formula & space group & case & theory & remark & result \\
\hline
Sr$_2$ZnBiP & P2$_1$/m & vacant Bi site (Va$_{Bi}$), growth conditions giving the lowest defect formation energy & ML-r²SCAN+rVV10 with HSE06 band edges & further charges may be stable & E$_{form}$ (E$_F$ at midgap) 2.27 eV \\
Ce$_2$MgGe$_2$ & P4/mbm & Ce and Mg on each other's sites, charge: 0 & ML-DFT-r2SCAN & - & antisite pair formation energy (nearby sites) 1.52 eV \\
SrMoO4 & P2/c & neutral Sr vacancy, Sr-rich & ML-DFT-r2SCAN & - & formation energy 11.02 eV \\
C4H6AgN3 & Pna21 & - & ML-r²SCAN+rVV10 & - & effective mass of electrons 2.03 m₀ \\
LiCu$_3$Zr$_2$O$_6$ & P6$_3$/mcm & (10$\bar{1}$1) surface plane, from the bulk band edges & ML-DFT-HSE06 & - & E$_{vac}$ − E$_{VBM}$ 5.07 eV \\
Tl$_3$Tc$_2$SF$_{10}$ & I4/mmm & - & ML-DFT-HSE06 & - & estimated bandgap energy 2.67 eV \\
Cd$_x$Zn$_{1-x}$O (x = 0.125)/Al$_x$Ga$_{1-x}$N (x = 0.3125) heterojunction, (10$\bar{1}$0) orientation, at the in-plane lattice constant of Al$_{0.25}$Ga$_{0.75}$N & - & - & ML-HSE06 + SOC & this method failed a lab check & E$_c$(Al$_{0.3125}$Ga$_{0.6875}$N) - E$_c$(Cd$_{0.125}$Zn$_{0.875}$O) 1.00 eV \\
Rb$_4$PuTa$_2$SO$_{10}$ & P1 & - & ML-r²SCAN+rVV10 & - & E$_{form}$ -2.63 eV/atom \\